Estimates for ideal, clean interfaces

crystal, theory, remark, result
F-43m BeS(111)A on P-3m1 La2O3(0001), ML-r2SCAN+rVV10, -, interface separation energy 1.5 J/m²
cubic LaPb3(110) deposited on cubic Mg2Sn(110), ML-r2SCAN+rVV10, this method failed a lab check: work of separation, interface separation energy 1.4 J/m²
B2 TiRe(100) deposited on β-BeO2H2(001), ML-r2SCAN+rVV10, this method failed a lab check: work of separation, interface separation energy 2.7 J/m²
cubic Ca(111) deposited on cubic Cu3Au(111), ML-r2SCAN+rVV10, -, interface separation energy 2.3 J/m²
fcc Ni(100) deposited on hexagonal CaIn2P2(0001), ML-r2SCAN+rVV10, this method failed a lab check: work of separation, interface separation energy 2.5 J/m²
β′-TaRu(101) deposited on hexagonal HfB2(10-11), ML-r2SCAN+rVV10, -, interface separation energy 4.9 J/m²
cubic Ge(111) deposited on orthorhombic SrZnO2(100), ML-r2SCAN+rVV10, -, interface separation energy 1 J/m²
Fm-3m LiBr(100) on F-43m ZnTe(110), ML-r2SCAN+rVV10, -, interface separation energy 0.2 J/m²
tetragonal BaSrTi2O6(110) [perovskite (100)] deposited on cubic LiBr(100), ML-r2SCAN+rVV10, -, interface separation energy 1 J/m²
CsCl-type YbIn(111) deposited on orthorhombic ZrSi(010), ML-r2SCAN+rVV10, -, interface separation energy 2 J/m²
Zr(0001) on In2O3(110) (bixbyite structure), ML-r2SCAN+rVV10, this method failed a lab check: a work of adhesion's change between two substrates, work of interfacial separation per unit area 4 J/m²
fcc Ag(111) deposited on trigonal GaAsO4(01-12), ML-r2SCAN+rVV10, this method failed a lab check: work of separation, interface separation energy 0.9 J/m²